Estimates, from a fitted model

For each compound: ML-estimated band gap [eV]; ML-estimated Young's modulus [GPa]; ML-estimated T_m [K]
K2Tb2In2S7, 2.8 43.9 1337
K2NaYI6, 3.7 16.0 842
Ba4Bi3O8I, 2.9 54 1495
Ba2MoO5, 3.5 88 1698
Co0.98Se0.02O, 2.9 171 1840
Sr3As2, 1.2 50 1797
Ce0.9La0.1InO3, 2.9 167 2105
Zn0.2Mg0.8Sc2S4, 2.7 79 1799
BaAg2Ge0.25Si0.75S4 (I222, #23), 2.3 47.2 1243
CuIn0.54Al0.46Se2, 1.6 66 1313
Cu7GeTe5Br, 0.9 55 1072
CrCSNCl, 2.0 33.5 749
Ba0.9Sr0.1ZrN2, 1.9 118 2002
La1.6Gd0.4SeO2, 3.5 125 2180
NaGa(SO4)2, 6.6 74 954
N0.75O0.25, 4.2 11.9 211